Provenance: each value below was estimated by a machine-learned model emulating the named method, and none was calculated or measured. Some random noise has been added.

The value we adopt for the surrogate HSE06 vacancy-dopant cluster binding energy (amount by which the neutral cluster lies below all its isolated neutral parts) of a vacant site bordered by two Mg and two S in substitutional positions in germanium is about 6.4 eV.
As for Al3Sc(111) in contact with TiSi2(111) (C49 structure) across an interface containing F at an areal density of 10.7 nm^-2 (remark: not checked against measurements), the relaxed work of separation (impurity left on the energetically preferred surface) with surrogate r2SCAN comes out at 0.1 J/m2.
Property: trapping energy (energy released when the neutral cluster binds one more neutral interstitial); system: the complex formed when Co at an interstitial site joins a vacancy whose nearest neighbours include one Te in germanium; surrogate HSE06 value: about 3.5 eV.
Q: What is the surrogate HSE06 complex binding energy (sum of the two neutral formation energies minus that of the neutral pair) for the Sc_i defect with substitutional Y on the Si site as its nearest neighbour in SiGe, ordered as zinc blende (the real alloy is random)? A: 2.5 eV.
Surrogate HSE06 binding energy (neutral pair relative to its separate neutral parts, positive if bound) for GaN with the N interstitial sitting right next to one W atom in place of a host Ga atom: about 1.9 eV.
For an overlayer of Os(0001) on delafossite-type PdCoO2(01-12) with 2.9 atoms/nm² of Cl at the buried interface (remark: this method has passed no lab check, and failed one on pairs that react), surrogate r2SCAN+rVV10 gives the work of adhesion (energy per area to part the interface into relaxed surfaces, leaving the impurity where the energy is lower) as 0.6 J/m².
The surrogate HSE06 data give the binding energy (separated minus paired, all defects neutral) for the 1NN complex of an interstitial S atom with substitutional Ga on the Si site in SiGe, ordered as zinc blende (the real alloy is random) as 0.5 eV.
Density functional theory with surrogate r2SCAN puts the interfacial dopant segregation energy for one In atom in place of a host Si atom at the buried interface of MnSi (FeSi type)-covered SiGe(001) (remark: an idealized interface) at about -1.1 eV.
In the case of the 1NN complex of Li at an interstitial site with the Na_In substitutional defect in InGaAs2, the binding energy (separated minus paired, all defects neutral) from surrogate HSE06 is about 1.1 eV.
Modelling the Cr interstitial in the interfacial region of amorphous Sc0.8Y0.2O1.5/Si(001) (remark: an idealized interface; a learned potential made the glass) with surrogate r2SCAN, one finds that the interface segregation energy (referenced to the dopant inside the semiconductor, negative if the best interface site attracts it) is about 0.2 eV.
Surrogate HSE06 predicts the incremental interstitial binding energy for C at an interstitial site attached to a complex of one vacancy and two S on adjoining lattice sites in silicon (remark: all defects neutral) to be 2.6 eV.
Evaluating the dopant segregation energy for a single Cu interstitial at the boundary between Si(110) and a film of Ag (remark: an idealized interface) with surrogate r2SCAN gives about -1.7 eV.
The table lists the surrogate HSE06 neutral-state binding energy for a defect pair in MoS2 (P63/mmc) with an extra Cr atom between lattice sites next to one P atom in place of a host S atom as 1.70 eV.
For the pair stabilization energy (energy saved by combining two neutral defects into a neutral complex) for an interstitial B atom with one Ba atom in place of a host Ge atom as its nearest neighbour in Ge, the surrogate HSE06 value is about 2.3 eV.
